Estimated by a model fitted to DFT

A Be–Re defect pair (Be_Ga–Re_Ga) in GaAs was studied in ML-HSE06, where its binding energy of the complex for (Be_Ga–Re_Ga)⁻ from Be_Ga⁻ + Re_Ga⁰ (> 0 is attractive) equals 0.03 eV. Within surrogate HSE06, an Au–F defect pair (Au_C–F_C) in diamond (C) is found to have a binding energy of the complex for (Au_C–F_C)⁻ from Au_C⁻ + F_C⁰ (> 0 is attractive) of 6.17 eV. Within ML-predicted HSE06, an In–vacancy defect pair (In_Ca–V_Ca) in alpha-CaF2 is found to have a binding energy of the complex for (In_Ca–V_Ca)³⁻ from In_Ca⁻ + V_Ca²⁻ (> 0 is attractive) of -0.63 eV. A Li–Ti defect pair (Li_Al–Ti_Al) in alpha-Al2O3 was studied in estimated HSE06, where its binding energy of the complex for neutral pair from neutral constituents (> 0 is attractive) equals 3.75 eV. An In–Sb defect pair (In_Hf–Sb_Zr) in ordered Hf0.5Zr0.5O2 (space group Pc) (ordered mixed crystal) was studied in surrogate HSE06 (remark: shallow levels aren't counted), where its (0/2-) level relative to the valence band maximum equals 4.06 eV. Within ML-estimated HSE06, a Sn–Y defect pair (Sn_Hf–Y_Hf) in ferroelectric orthorhombic HfO2 is found to have a binding energy of the complex for (Sn_Hf–Y_Hf)⁺ from Sn_Hf⁰ + Y_Hf⁺ (> 0 is attractive) of 0.2 eV. A S–Li defect pair (S_Ge–Li_i) in Ge was studied in ML-HSE06, where its binding energy of the complex for (S_Ge–Li_i)⁺ from S_Ge⁰ + Li_i⁺ (> 0 is attractive) equals 0.61 eV. A Sr–vacancy defect pair (Sr_Zr–V_Zr) in monoclinic ZrO2 was studied in ML-predicted HSE06, where its binding energy of the complex for (Sr_Zr–V_Zr)⁶⁻ from Sr_Zr²⁻ + V_Zr⁴⁻ (> 0 is attractive) equals -0.84 eV. An Al–As defect pair (Al_Ge–As_O) in rutile GeO2 was studied in surrogate HSE06 (remark: shallow levels aren't counted), where its (4+/2+) level relative to the valence band maximum equals 1.27 eV. Within surrogate HSE06, a C–Sc defect pair (C_B–Sc_B) in c-BN is found to have a binding energy of the complex for neutral pair from neutral constituents (> 0 is attractive) of 0.64 eV. An In–Sc defect pair (In_C–Sc_C) in 4H-SiC was studied in ML-predicted HSE06, where its binding energy of the complex for (In_C–Sc_C)²⁺ from In_C⁺ + Sc_C⁺ (> 0 is attractive) equals 1.39 eV. Re on La's site next to interstitial Cl in hexagonal La2O3 (space group P-3m1) was studied in ML-predicted HSE06 (remark: shallow levels aren't counted), where its (3+/2+) level relative to the valence band maximum equals 2.22 eV. Within surrogate HSE06, a Ti–Cr defect pair (Ti_Ga–Cr_i) in GaN is found to have a binding energy of the complex for Fermi level at the valence band maximum (> 0 is attractive) of -1.35 eV. Within ML-predicted r2SCAN, vacancy-assisted diffusion of substitutional K on Zn sites in ZnO (3- charge state) is found to have a migration barrier of 1.5 eV. Within surrogate HSE06, a Pd–S defect pair (Pd_Si–S_Si) in Si is found to have a binding energy of the complex for (Pd_Si–S_Si)⁰ from Pd_Si⁻ + S_Si⁺ (> 0 is attractive) of 1.72 eV. Within surrogate r2SCAN, Zr diffusing interstitially in CdTe (4+ charge state) is found to have a migration barrier of 1.52 eV.